Surrogate-model predictions

We ran surrogate r2SCAN+rVV10 on I4/mcm Nb5Ge3(110) on P-31m Ta2N(10-10) and found that its work of separation W_sep is 4.4 J/m².
We ran surrogate r2SCAN+rVV10 on cubic CdS (111)B on rhombohedral Ge₄As₂Te₇ (0001) and found that its work of separation W_sep is 0.37 J/m².